Surrogate-model predictions

A complex of a Ba_Hf substitution and a chromium atom at an interstitial site in HfO2 (Pca21) was studied in ML-HSE06, where its binding energy of the +3 complex equals 0.95 eV.
Zn on the Hf site next to a missing Hf atom in Hf0.5Zr0.5O2 in hafnia's polar orthorhombic form, with Hf and Zr in alternate (001) planes was studied in surrogate HSE06, where its binding energy associated with Zn_Hf(-2) + v_Hf(-1) → Zn_Hf–v_Hf(-3) equals 0.37 eV.